Machine-learning estimates, not calculations

I4/mmm TiAl3(112) on P2/c Lu2WO6(100) by ML-r²SCAN+rVV10 (remark: this method failed a lab check: work of separation) => work of separation 1.41 J/m²
Bi(0001) deposited on TaB(101) by ML-r²SCAN+rVV10 (remark: this method has passed no lab check, and failed one on pairs that react) => work of separation 1.51 J/m²
PaIr$_{3}$(111) [Pm$\bar{3}$m]/Bi$_{3}$Se$_{4}$(0001) [R$\bar{3}$m] stack by ML-r²SCAN+rVV10 => work of separation 2.1 J/m²
P4/mmm PdHg(110) on Fm-3m Na2S(110) by ML-r²SCAN+rVV10 (remark: this method failed a lab check: work of separation) => work of separation 0.69 J/m²
Ga$_{2}$O$_{3}$(100) [C2/m]/CuAlO$_{2}$(01$\bar{1}$2) [R$\bar{3}$m] stack by ML-r²SCAN+rVV10 => work of separation 1.44 J/m²
Cmcm CaTi2O4(001) on Fm-3m Li3Sb(100) by ML-r²SCAN+rVV10 (remark: this method failed a lab check: work of separation) => work of separation 1.77 J/m²
MoC(10$\bar{1}$0) [P$\bar{6}$m2]/Pb$_{2}$ZrTiO$_{6}$(110) [I4mm] [perovskite (100)] stack by ML-r²SCAN+rVV10 (remark: this method failed a lab check: work of separation) => work of separation 1.25 J/m²
TiAl(101) deposited on YSi(111) by ML-r²SCAN+rVV10 (remark: this method has passed no lab check, and failed one on pairs that react) => work of separation 2.39 J/m²
YIr$_{2}$(111) [Fd$\bar{3}$m]/Na$_{2}$S(111) [Fm$\bar{3}$m] stack by ML-r²SCAN+rVV10 (remark: this method failed a lab check: work of separation) => work of separation 1.31 J/m²
P63/mmc CuAlO2(10-10) on Pm-3m CsPbCl3(100) by ML-r²SCAN+rVV10 => work of separation 0.54 J/m²
YbPd(111) [Pm$\bar{3}$m]/ThCl$_{4}$(100) [I4$_{1}$/amd] stack by ML-r²SCAN+rVV10 (remark: this method failed a lab check: work of separation) => work of separation 0.65 J/m²
Zn$_{2}$SnO$_{4}$(001) [Imma] [spinel (100)]/NaMgAs(001) [P4/nmm] stack by ML-r²SCAN+rVV10 => work of separation 1.32 J/m²
Fd-3m Pd13Te3(100) on Pm-3m YPd3(100) by ML-r²SCAN+rVV10 => work of separation 3.26 J/m²
V$_{3}$S(100) [I$\bar{4}$2m]/CdTe(110) [F$\bar{4}$3m] stack by ML-r²SCAN+rVV10 (remark: this method failed a lab check: work of separation) => work of separation 1.42 J/m²
P4/nmm SmSF(001) on P4/nmm LaOF(001) by ML-r²SCAN+rVV10 => work of separation 1.56 J/m²
Mo(111) [Im$\bar{3}$m]/La(0001) [P6$_{3}$/mmc] stack by ML-r²SCAN+rVV10 => work of separation 3.2 J/m²